A fitted model's guesses (not simulated directly)

With ML-r2SCAN+rVV10 with HSE06 band edges, we obtain for Ir(111) on SrF2(111) (fluorite structure) a Schottky barrier height for electrons of 4.30 eV.
With ML-r2SCAN, we obtain for beryllium aluminium oxide (space group P-1, No. 2) a clamped-ion permittivity ε$_{∞}$ computed with the r2SCAN functional of 2.97.